Estimated by a model fitted to DFT

α-BiTaO4(010)/cubic Rb2O(111) interface by ML-predicted r2SCAN+rVV10 => work of separation (WoS) 1.1 J m-2
film of Ir(001) on HfC(110) by ML-predicted r2SCAN+rVV10 (remark: this method has passed no lab check, and failed one on pairs that react) => interfacial cleavage energy 5.51 J m-2
cubic Cs2SnCl6(111)/tetragonal RbN3(100) interface by ML-predicted r2SCAN+rVV10 => work of separation (WoS) 0.32 J m-2
film of Fe(110) on NiSi2(111) by ML-predicted r2SCAN+rVV10 (remark: this method has passed no lab check, and failed one on pairs that react) => interfacial cleavage energy 3.65 J m-2
hexagonal Co(10-10)/hexagonal InN(10-10) interface by ML-predicted r2SCAN+rVV10 (remark: this method failed a lab check: work of separation) => work of separation (WoS) 2.29 J m-2
rhombohedral RbLaSe2(0001)/rhombohedral Ca2AsI(0001) interface by ML-predicted r2SCAN+rVV10 => work of separation (WoS) 0.21 J m-2
Pmmn Cu3Al(001) on P6/mmm AlB2(0001) by ML-predicted r2SCAN+rVV10 => work of separation (WoS) 2.97 J m-2
α-GaGeTe(0001)/orthorhombic Ba2ZnSb2(110) interface by ML-predicted r2SCAN+rVV10 => work of separation (WoS) 0.31 J m-2
α-Ti3SiC2(0001)/bcc Na(111) interface by ML-predicted r2SCAN+rVV10 => work of separation (WoS) 1.38 J m-2
orthorhombic Sr3P4(110)/cubic AgBr(100) interface by ML-predicted r2SCAN+rVV10 => work of separation (WoS) 1.16 J m-2
Im-3m W(100) on Fd-3m Pd13Te3(100) by ML-predicted r2SCAN+rVV10 => work of separation (WoS) 5.42 J m-2
α-MoGe2(101)/SiO2(110) (I-42d) interface by ML-predicted r2SCAN+rVV10 (remark: this method failed a lab check: work of separation) => work of separation (WoS) 1.52 J m-2
F-43m VFeSb(110) on P63/mmc AgCoO2(10-10) by ML-predicted r2SCAN+rVV10 => work of separation (WoS) 1.87 J m-2
α-V3S(110)/cubic Ca(110) interface by ML-predicted r2SCAN+rVV10 => work of separation (WoS) 1.71 J m-2
P-3m1 Sc2C(01-11) on F-43m GaN(110) by ML-predicted r2SCAN+rVV10 (remark: this method failed a lab check: work of separation) => work of separation (WoS) 2.78 J m-2
film of Ni(111) on C-ended W2C(110) by ML-predicted r2SCAN+rVV10 (remark: this method has passed no lab check, and failed one on pairs that react) => interfacial cleavage energy 3.53 J m-2